Estimates for ideal, clean interfaces

With ML-estimated r2SCAN+rVV10, we obtain for oP10-CrB4(100) on chalcopyrite-type ZnSnSb2(100) (remark: this method failed a lab check: work of separation) a work of separation of 2.4 J m⁻².
Calculations on monoclinic La2SiO5(010) on tetragonal CaO2(001) with ML-estimated r2SCAN+rVV10 yield a work of separation of 0.7 J m⁻².
Calculations on orthorhombic CuTe(001) on cubic perovskite RbCaF3(100) with ML-estimated r2SCAN+rVV10 (remark: this method failed a lab check: work of separation) yield a work of separation of 0.2 J m⁻².
With ML-estimated r2SCAN+rVV10, we obtain for RuAl(110)/CaWO4(112) (scheelite type) (remark: this method failed a lab check: a work of adhesion's change between two substrates) a work of separation of 0.8 J m⁻².